Machine-learning estimates for materials that may not exist (not simulated directly).

With ML-HSE06, we obtain for B on the Ge site in CaGe₂O₅ (P-1, triclinic) (remark: further charges may be stable) a trap level E_t − E_v (0/-) of 1.36 eV.
With ML-r2SCAN, we obtain for the BaAu₂O₄ (101) surface (I4₁/a, tetragonal) (from the bulk band edges) an ionisation energy of 4.52 eV.
With ML-r2SCAN, we obtain for the (001) surface of Ta3Sn (P21/m) a surface energy σ of 1.24 J/m².
Calculations on hexagonal Nb₂AlC(0001)/orthorhombic Ag₅SbS₄(110) with ML-r2SCAN+rVV10 with HSE06 band edges (remark: this method failed a lab check) yield a Φ_Bn of 0.71 eV.
Calculations on the AlP(110)–ScSe interface with ML-r2SCAN yield an interfacial energy of 0.29 J/m².
Calculations on the junction between CaZr₀.₅Ge₀.₅O₃ and KTa₀.₅Sb₀.₅O₃ (substrate: PbTiO₃(001)) with an ML model of a dielectric-dependent hybrid with spin–orbit coupling (remark: this method failed a lab check) yield a barrier height for electrons going from CaZr₀.₅Ge₀.₅O₃ to KTa₀.₅Sb₀.₅O₃ of -1.41 eV.
With ML-r2SCAN with HSE06's shift, we obtain for non-crystalline aluminum yttrium hafnium scandium oxide (Y/(Al+Y+Hf+Sc) = 0.27, Hf/(Al+Y+Hf+Sc) = 0.26, Sc/(Al+Y+Hf+Sc) = 0.15) (remark: a learned potential made the glass; this method failed a lab check) an estimated optical band gap E_g from the Tauc plot of 5.67 eV.
With ML-r2SCAN, we obtain for Ba2TiTe4 (I4/mmm) an orientation-averaged linear expansion coefficient α(300 K) of 18.3 ppm/°C.